Estimated by a model fitted to DFT

formula & theory & remark & result \\
\hline
full-Heusler Co2FeAl(110)/body-centered cubic Ta(100) & surrogate r2SCAN+rVV10 & - & work of separation (WoS) 4.23 J/m2 \\
hexagonal YSi2(11-20)/fcc Cu(100) & surrogate r2SCAN+rVV10 & - & work of separation (WoS) 2.3 J/m2 \\
orthorhombic K2SO4(100)/columbite-type MgNb2O6(100) & surrogate r2SCAN+rVV10 & - & work of separation (WoS) 1.14 J/m2 \\
Pnma GeS(100) on P-3m1 CaCd2Sb2(10-11) & surrogate r2SCAN+rVV10 & - & work of separation (WoS) 0.46 J/m2 \\
hexagonal YCu5(11-21)/hexagonal BeO(11-20) & surrogate r2SCAN+rVV10 & this method failed a lab check: work of separation & work of separation (WoS) 1 J/m2 \\
orthorhombic WP2(010)/cementite-type Cr3C(011) & surrogate r2SCAN+rVV10 & - & work of separation (WoS) 3.79 J/m2 \\
matlockite-type BaHBr(001)/cubic ScAuSn(100) & surrogate r2SCAN+rVV10 & - & work of separation (WoS) 0.8 J/m2 \\
MgCu2-type YNi2(100)/tetragonal Nb5Se4(110) & surrogate r2SCAN+rVV10 & - & work of separation (WoS) 2.01 J/m2 \\
Hf(0001) on ZrSi(210) (FeB structure) & surrogate r2SCAN+rVV10 & this method has passed no lab check, and failed one on pairs that react & interfacial cleavage energy 3.7 J/m2 \\
hexagonal Hf(10-10)/cubic Yb(100) & surrogate r2SCAN+rVV10 & - & work of separation (WoS) 2.12 J/m2 \\
Fm-3m TbAs(100) on F-43m CdTe(100) & surrogate r2SCAN+rVV10 & this method failed a lab check: work of separation & work of separation (WoS) 0.56 J/m2 \\
orthorhombic Ti9Se2(100)/CrSi2-type NbGe2(10-10) & surrogate r2SCAN+rVV10 & - & work of separation (WoS) 3.86 J/m2 \\
hexagonal AuSn(0001)/CsCl-type YAg(100) & surrogate r2SCAN+rVV10 & - & work of separation (WoS) 3.54 J/m2 \\
Pm-3m RuAl(110) on P-3m1 CaMg2N2(0001) & surrogate r2SCAN+rVV10 & this method failed a lab check: work of separation & work of separation (WoS) 1.64 J/m2 \\
hcp Er(0001)/hexagonal WS2(0001) & surrogate r2SCAN+rVV10 & this method failed a lab check: work of separation & work of separation (WoS) 1.65 J/m2 \\
orthorhombic CrB(010)/orthorhombic Ba5Sb4(100) & surrogate r2SCAN+rVV10 & this method failed a lab check: work of separation & work of separation (WoS) 2.18 J/m2 \\